Surrogate-model predictions

According to surrogate r2SCAN+rVV10, a film of YGe3(021) [Cmcm] on Ni3Ge(100) [Pm-3m] has a work of separation of 3.8 J/m².
According to surrogate r2SCAN+rVV10, a film of ScS(100) [Fm-3m] on HfSiS(001) [P4/nmm] has a work of separation of 1.3 J/m².